Machine-learning estimates, not calculations

Calculations on FeSn (10-10) on a BeTe (110) substrate with estimated r2SCAN+rVV10 (remark: this method failed a lab check: work of separation) yield a work of separation per unit area of 0.69 J/m².

Calculations on PtCoO2 (0001) on a CuBS2 (103) substrate with estimated r2SCAN+rVV10 (remark: this method failed a lab check: work of separation) yield a work of separation per unit area of 3.29 J/m².

With estimated r2SCAN+rVV10, we obtain for Rh (111) on a tetragonal BaTiO3 (210) substrate (remark: this method failed a lab check: work of separation) a work of separation per unit area of 1.61 J/m².

Calculations on Nd2O2Se (0001) on a Tl2O (0001) substrate with estimated r2SCAN+rVV10 yield a work of separation per unit area of 0.5 J/m².

With estimated r2SCAN+rVV10, we obtain for TiN (100) on an AgInO2 (01-12) substrate (remark: this method failed a lab check: work of separation) a work of separation per unit area of 1.47 J/m².

Calculations on Ni (111) on a Bi (0001) substrate with estimated r2SCAN+rVV10 yield a work of separation per unit area of 1.37 J/m².

Calculations on NaN3 (11-20) on a Ca2V2O7 (001) substrate with estimated r2SCAN+rVV10 yield a work of separation per unit area of 0.52 J/m².

Calculations on SrBiO3 (010) on a rhombohedral GeTe (11-20) substrate with estimated r2SCAN+rVV10 yield a work of separation per unit area of 1.45 J/m².

Calculations on Ni3P (110) on a RuO2 (100) substrate with estimated r2SCAN+rVV10 yield a work of separation per unit area of 1.67 J/m².

Calculations on SnS2 (0001) on a TiO2 (100) (P42/mnm) substrate with estimated r2SCAN+rVV10 yield a work of separation per unit area of 0.18 J/m².

With estimated r2SCAN+rVV10, we obtain for Mo5Si3 (100) on a ZrSi (001) substrate a work of separation per unit area of 3.51 J/m².

Calculations on V (110) on a ZnRh2O4 (110) substrate with estimated r2SCAN+rVV10 (remark: this method failed a lab check: work of separation) yield a work of separation per unit area of 5.37 J/m².